Within ML-DFT (r2SCAN), Fe$_{2}$Ge$_{53}$BW in R3m, no. 160 (remark: probably metallic, and in good metals electrons carry most of the heat) is found to have a minimum lattice thermal conductivity κ$_{min}$ of 0.802 W m⁻¹ K⁻¹.
Pu$_{2}$K$_{4}$OCl$_{10}$ in I4/mmm, no. 139 was studied in ML-r²SCAN+rVV10, where its minimum lattice thermal conductivity κ$_{min}$ equals 0.379 W m⁻¹ K⁻¹.
Within ML-r²SCAN+rVV10, CuSe4ONH7Cl in C2/m is found to have a minimum lattice thermal conductivity κ$_{min}$ of 0.552 W m⁻¹ K⁻¹.
Within ML-DFT (r2SCAN), SnIrHfMg in P4mm, no. 99 (remark: probably metallic, and in good metals electrons carry most of the heat) is found to have a minimum lattice thermal conductivity κ$_{min}$ of 0.568 W m⁻¹ K⁻¹.
Within ML-DFT (r2SCAN), SiGeIrPtO$_{8}$ in I4/mmm, no. 139 (remark: probably metallic, and in good metals electrons carry most of the heat) is found to have a minimum lattice thermal conductivity κ$_{min}$ of 1.87 W m⁻¹ K⁻¹.
WNbAlO$_{6}$ in P4$_{2}$nm, no. 102 was studied in ML-r²SCAN+U, where its minimum lattice thermal conductivity κ$_{min}$ equals 1.80 W m⁻¹ K⁻¹.
Within ML-DFT (r2SCAN), SrAs$_{2}$O$_{6}$ in P$\bar{3}$1m, no. 162 is found to have a minimum lattice thermal conductivity κ$_{min}$ of 1.44 W m⁻¹ K⁻¹.
HfCu2AsI11 in Pbcm was studied in ML-r²SCAN+rVV10, where its minimum lattice thermal conductivity κ$_{min}$ equals 0.237 W m⁻¹ K⁻¹.
Within ML-DFT (r2SCAN), Zn$_{11}$BiLa in P1, no. 1 (remark: probably metallic, and in good metals electrons carry most of the heat) is found to have a minimum lattice thermal conductivity κ$_{min}$ of 0.703 W m⁻¹ K⁻¹.
ordered SrAg$_{2}$Ga$_{1.5}$In$_{0.5}$ in P$\bar{4}$m2, no. 115 was studied in ML-DFT (r2SCAN) (remark: probably metallic, and in good metals electrons carry most of the heat), where its minimum lattice thermal conductivity κ$_{min}$ equals 0.490 W m⁻¹ K⁻¹.
Within ML-DFT (r2SCAN), Ba6TiNb4O18 in R-3m is found to have a minimum lattice thermal conductivity κ$_{min}$ of 1.17 W m⁻¹ K⁻¹.
Within ML-DFT (r2SCAN), Al$_{2}$Zn$_{2}$Ba in I4/mmm, no. 139 (remark: probably metallic, and in good metals electrons carry most of the heat) is found to have a minimum lattice thermal conductivity κ$_{min}$ of 0.709 W m⁻¹ K⁻¹.